# Output of a DFT surrogate for possibly hypothetical materials (not first-principles results)

Calculations on VPtSb (P-6m2) with ML-r2SCAN yield a bulk modulus of 131 GPa.

With ML-r²SCAN with HSE06 band edges, we obtain for manganese at the scandium position in SrScCl5 (C2/c) (remark: further charges may be stable) a transition level above valence band (+1/0) of 1.19 eV.

With ML-r2SCAN, we obtain for the neutral tantalum vacancy in indium tantalate (Cmcm) (Ta-rich) a formation energy of 15.26 eV.

Calculations on CoPt (001) on HfS2 (0001) with ML-r²SCAN+rVV10 with HSE06 band edges (remark: this method failed a lab check) yield an electron barrier of 0.27 eV.

With ML-r²SCAN+rVV10, we obtain for K4FeSb3S8 (P-1) (at 300 K) an isotopically pure lattice thermal conductivity of 0.59 W/(m K).

With ML-r²SCAN+rVV10, we obtain for the Li (110)/Ti3O (10-11) interface, lattice match 3 (remark: this method failed a lab check) a work of separation of 1.86 J/m².

Calculations on the (01-18) surface of Sb2S2Se (R-3m) with ML-r²SCAN+rVV10 yield a surface energy of 0.29 J/m2.

With an ML model of a learned potential, we obtain for amorphous Si0.68La0.2Sc0.12O0.94N0.6 a density of 3.74 g/cm³.